Surrogate-model predictions

A defect pair of carbon substituting for fluorine and interstitial copper in cubic calcium fluoride was studied in ML-estimated HSE06 (remark: shallow levels aren't counted), where its (1-/3-) CTL above the VBM equals 9.05 eV.
A defect pair of lithium substituting for indium and manganese substituting for indium in ZB indium phosphide was studied in ML-predicted HSE06, where its pairing energy for Li_In′′ + Mn_In′ → (Li_In–Mn_In)′′′ (isolated defects minus complex) equals -0.58 eV.
Within estimated HSE06, a defect pair of silver substituting for carbon and phosphorus substituting for silicon in 4H-silicon carbide is found to have a pairing energy for Ag_C′′ + P_Si• → (Ag_C–P_Si)′ (isolated defects minus complex) of 2.06 eV.
A defect pair of scandium substituting for hafnium and tellurium substituting for oxygen in ferroelectric orthorhombic hafnia was studied in surrogate HSE06, where its pairing energy for neutral defects (isolated defects minus complex) equals 1.73 eV.
Within ML-predicted HSE06, a defect pair of cadmium substituting for tungsten and oxygen substituting for selenium in 2H-tungsten diselenide (remark: shallow levels aren't counted) is found to have a (2-/3-) CTL above the VBM of 1.35 eV.
Li migration by the vacancy mechanism in AlAs [F-43m] (zinc-blende, on Al's site, paired with a vacancy of Al, charge -5) was studied in ML-r2SCAN, where its migration barrier equals 1.69 eV.
Within ML-predicted HSE06, a defect pair of carbon substituting for sulfur and fluorine substituting for sulfur in tungstenite (tungsten disulfide) [P6₃/mmc] is found to have a pairing energy for C_S′ + F_S• → (C_S–F_S)× (isolated defects minus complex) of 0.8 eV.
Boron interstitial migration in rutile germania (q = -1) was studied in ML-predicted r2SCAN, where its migration barrier equals 1.68 eV.
A defect pair of tungsten substituting for gallium and the gallium self-interstitial in zinc-blende gallium phosphide [F-43m] was studied in estimated HSE06 (remark: shallow levels aren't counted), where its acceptor ionization energy (0/1-) equals 2.22 eV.
A defect pair of hafnium substituting for gallium and interstitial iron in wurtzite gallium nitride [P6₃mc] was studied in estimated HSE06 (remark: shallow levels aren't counted), where its (3+/2+) CTL above the VBM equals 0.37 eV.
Within surrogate HSE06, germanium interstitial migration in corundum aluminum oxide (q = -2) is found to have a migration barrier of 1.75 eV.
Within surrogate HSE06, bromine interstitial migration in cuprite copper(I) oxide (q = -1) is found to have a migration barrier of 0.28 eV.
A defect pair of gold substituting for silicon and interstitial nickel in zinc-blende Si₀.₅Ge₀.₅ (ordered mixed crystal) was studied in ML-predicted HSE06 (remark: shallow levels aren't counted), where its (1-/2-) CTL below the CBM equals 0.11 eV.
Within ML-r2SCAN, diffusion of arsenic-site carbon via arsenic vacancies in zinc-blende gallium arsenide (q = -1) is found to have a migration barrier of 2.47 eV.
Bromine interstitial migration in rhombohedral lithium tantalate (q = -1) was studied in ML-predicted r2SCAN, where its migration barrier equals 1.07 eV.
Within ML-HSE06, interstitial Cu next to interstitial F in beta-Ga2O3 [C2/m] is found to have a pairing energy for n-type limit, E_F = E_c (isolated defects minus complex) of 0.76 eV.
A defect pair of hydrogen on a lattice site and selenium on a lattice site in diamond (carbon) was studied in ML-HSE06, where its pairing energy for p-type limit, E_F = E_v (isolated defects minus complex) equals 4.77 eV.
Within ML-HSE06, a defect pair of chlorine substituting for sulfur and strontium substituting for zinc in zinc-blende ZnS [F-43m] is found to have a pairing energy for neutral defects (isolated defects minus complex) of 0.24 eV.
Within ML-predicted r2SCAN, diffusion of tungsten-site iron via tungsten vacancies in bcc tungsten is found to have a migration barrier of 1.9 eV.
Within estimated HSE06, a defect pair of hafnium substituting for zinc and phosphorus substituting for oxygen in IGZO [P2/m] (ordered mixed crystal) (remark: shallow levels aren't counted) is found to have a (5+/3+) CTL above the VBM of 0.84 eV.
Within ML-estimated HSE06, a defect pair of palladium on a lattice site and platinum on a lattice site in diamond cubic silicon (remark: shallow levels aren't counted) is found to have a (1-/2-) CTL above the VBM of 1.05 eV.
A defect pair of arsenic substituting for silicon and boron substituting for silicon in quartz (silica) [P3₂21] was studied in estimated HSE06, where its pairing energy for neutral defects (isolated defects minus complex) equals 3.99 eV.
Sulfur interstitial migration in rhombohedral yttrium oxyfluoride (q = -2) was studied in ML-r2SCAN, where its migration barrier equals 1.77 eV.
Within ML-HSE06, a defect pair of titanium substituting for zinc and interstitial cobalt in zinc-blende ZnSe (remark: shallow levels aren't counted) is found to have a (3+/2+) CTL above the VBM of 0.48 eV.